Estimated by a model fitted to DFT

We ran ML-predicted DFT-HSE06 on a sulfur–cobalt defect pair (S$_\text{C}$–Co$_\text{i}$) in 4H-SiC (remark: shallow levels aren't counted) and found that its transition level ε(+2/+1) measured from the VBM is 1.55 eV.
When Al on Sr's site next to W on Ti's site in tetragonal SrTiO3 (I4/mcm) is calculated with estimated DFT-HSE06, the pairing energy ((Al$_\text{Sr}$–W$_\text{Ti}$) (q = +1) formed from Al$_\text{Sr}$ (q = +1) + W$_\text{Ti}$ (q = 0), energy released on pairing) is 0.08 eV.
When an arsenic–silicon defect pair (As$_\text{Zn}$–Si$_\text{Zn}$) in ZnO is calculated with surrogate DFT-HSE06, the pairing energy ((As$_\text{Zn}$–Si$_\text{Zn}$) (q = +3) formed from As$_\text{Zn}$ (q = +1) + Si$_\text{Zn}$ (q = +2), energy released on pairing) is -0.82 eV.
We ran ML-predicted DFT-HSE06 on a fluorine–oxygen defect pair (F$_\text{i}$–O$_\text{i}$) in monoclinic ZrO$_2$ (remark: shallow levels aren't counted) and found that its transition level ε(-1/-3) measured from the VBM is 2.6 eV.
When a lanthanum–manganese defect pair (La$_\text{Hf}$–Mn$_\text{i}$) in HfZrO$_4$ (Pc, #7) (an ordered alloy) is calculated with ML-DFT-HSE06, the pairing energy ((La$_\text{Hf}$–Mn$_\text{i}$) (q = +2) formed from La$_\text{Hf}$ (q = -1) + Mn$_\text{i}$ (q = +3), energy released on pairing) is 0.8 eV.
When a sodium–phosphorus defect pair (Na$_\text{Si}$–P$_\text{Si}$) in alpha-quartz SiO$_2$ is calculated with ML-predicted DFT-HSE06, the pairing energy ((Na$_\text{Si}$–P$_\text{Si}$) (q = +2) formed from Na$_\text{Si}$ (q = +1) + P$_\text{Si}$ (q = +1), energy released on pairing) is 0.31 eV.
We ran ML-estimated DFT-r2SCAN on I migration by the interstitial mechanism in HfO2 (P21/c) (monoclinic, charge +1) and found that its migration barrier is 1.8 eV.
When a boron–iron defect pair (B$_\text{Al}$–Fe$_\text{Al}$) in AlN is calculated with estimated DFT-HSE06, the pairing energy ((B$_\text{Al}$–Fe$_\text{Al}$) (q = -1) formed from B$_\text{Al}$ (q = 0) + Fe$_\text{Al}$ (q = -1), energy released on pairing) is 0.24 eV.
We ran ML-DFT-HSE06 on a manganese–sodium defect pair (Mn$_\text{i}$–Na$_\text{i}$) in hexagonal La$_2$O$_3$ (P$\bar{3}$m1, #164) and found that its pairing energy ((Mn$_\text{i}$–Na$_\text{i}$) (q = -2) formed from Mn$_\text{i}$ (q = -1) + Na$_\text{i}$ (q = -1), energy released on pairing) is 0.24 eV.
When a copper–hydrogen defect pair (Cu$_\text{i}$–H$_\text{i}$) in sapphire (Al$_2$O$_3$) is calculated with ML-predicted DFT-HSE06 (remark: shallow levels aren't counted), the transition level ε(0/-2) measured from the VBM is 7.71 eV.
We ran surrogate DFT-HSE06 on C on O's site next to interstitial Na in β-Ga2O3 (C2/m) and found that its pairing energy ((C$_\text{O}$–Na$_\text{i}$) (q = +5) formed from C$_\text{O}$ (q = +4) + Na$_\text{i}$ (q = +1), energy released on pairing) is -1.52 eV.
When a titanium–titanium defect pair (Ti$_\text{Ga}$–Ti$_\text{Ga}$) in GaAs is calculated with ML-estimated DFT-HSE06, the pairing energy (neutral pair from neutral constituents, energy released on pairing) is 0.18 eV.
We ran ML-estimated DFT-HSE06 on B on In's site next to W on In's site in zinc-blende InP (F-43m) and found that its pairing energy ((B$_\text{In}$–W$_\text{In}$) (q = +3) formed from B$_\text{In}$ (q = 0) + W$_\text{In}$ (q = +3), energy released on pairing) is 0.04 eV.
When a fluorine–phosphorus defect pair (F$_\text{O}$–P$_\text{Ti}$) in rutile (TiO$_2$) is calculated with ML-predicted DFT-HSE06 (remark: shallow levels aren't counted), the transition level ε(+2/0) measured down from the CBM is 0.37 eV.
When Ga on Sb's site next to Hf on Ga's site in zinc-blende GaSb (F-43m) is calculated with ML-estimated DFT-HSE06 (remark: shallow levels aren't counted), the transition level ε(0/-1) measured from the VBM is 0.04 eV.
When S on C's site next to interstitial Fe in C (Fd-3m) is calculated with ML-DFT-HSE06, the pairing energy (neutral pair from neutral constituents, energy released on pairing) is 2.54 eV.
When vacancy-assisted diffusion of substitutional carbon on oxygen sites in SnO$_2$ (P4$_2$/mnm, #136) (rutile, +2 charge state) is calculated with estimated DFT-r2SCAN, the migration barrier is 2.13 eV.
When W on Ga's site next to interstitial H in wurtzite GaN (P63mc) is calculated with ML-predicted DFT-HSE06, the pairing energy (Fermi level at the valence band maximum, energy released on pairing) is -1.2 eV.
We ran estimated DFT-r2SCAN on vacancy-assisted diffusion of substitutional strontium on zinc sites in ZnSe (-2 charge state) and found that its migration barrier is 1.77 eV.
When an arsenic–vacancy defect pair (As$_\text{O}$–v$_\text{La}$) in rhombohedral perovskite LaAlO$_3$ is calculated with ML-predicted DFT-HSE06 (remark: shallow levels aren't counted), the transition level ε(0/-2) measured from the VBM is 2.54 eV.
We ran surrogate DFT-HSE06 on an iron–iodine defect pair (Fe$_\text{Si}$–I$_\text{Si}$) in Si (remark: shallow levels aren't counted) and found that its transition level ε(+3/+2) measured from the VBM is 0.34 eV.
When a titanium–cobalt defect pair (Ti$_\text{W}$–Co$_\text{i}$) in 2H-WS$_2$ (P6$_3$/mmc, #194) is calculated with ML-DFT-HSE06, the pairing energy (neutral pair from neutral constituents, energy released on pairing) is 1.89 eV.
We ran estimated DFT-r2SCAN on Sb migration by the interstitial mechanism in YF3 (Pnma) (orthorhombic, charge +5) and found that its migration barrier is 2.42 eV.
When a chlorine–zirconium defect pair (Cl$_\text{Te}$–Zr$_\text{Zn}$) in ZnTe is calculated with ML-estimated DFT-HSE06 (remark: shallow levels aren't counted), the transition level ε(+3/+1) measured from the VBM is 0.72 eV.
When F on S's site next to Hf on Mo's site in 2H-MoS2 (P63/mmc) is calculated with ML-DFT-HSE06, the pairing energy ((F$_\text{S}$–Hf$_\text{Mo}$) (q = -2) formed from F$_\text{S}$ (q = 0) + Hf$_\text{Mo}$ (q = -2), energy released on pairing) is 0.78 eV.